{"compound": "Rh (111) on top of anti-anatase-structured Mo2N (100)", "method": "ML-r2SCAN+rVV10", "remark": "this method failed a lab check", "separation work [J m-2]": 4.26}
{"compound": "Ba3 P2 Se8", "space_group": "P21/c, no. 14", "system": "Se-site O", "method": "ML-HSE06", "remark": "further charges may be stable", "(0/−) charge transition level above the VBM [eV]": 2.24}
{"compound": "Be1 Hg28 O29 Si7", "space_group": "P1, no. 1", "method": "ML-HSE06", "estimated energy gap [eV]": 1.98}
{"compound": "F2 I2 Nb1 O1 Rb1", "space_group": "C2, no. 5", "method": "ML-r2SCAN+rVV10", "average electron effective mass [m₀]": 3.4}